Surrogate-model predictions

## film of face-centered cubic Pt(111) on tetragonal Pb<sub>2</sub>ZrTiO<sub>6</sub>(110) [perovskite (100)]
estimated r2SCAN+rVV10 results
remark: this method failed a lab check: work of separation
separation work: 1.41 J/m2